Estimates, from a fitted model

Columns: ML-estimated Debye temperature [K]; ML-estimated enthalpy of formation from the elements [eV per atom]; ML-estimated bulk modulus [gigapascals]
ErVSi4 is 537 -0.51 128
SrAgB2As3 is 261 -0.34 49.5
MgPtAl is 296 -0.8 117
La2Zn3B4Co is 422 -0.43 111
RbRe1.76W0.24O6 is 303 -1.8 112
ZnInAgO3 is 311 -1.4 136
Cu0.35Ag0.15GePb1.75S4 is 200 -0.48 37.2
SrPdPb2 is 160 -0.55 49.7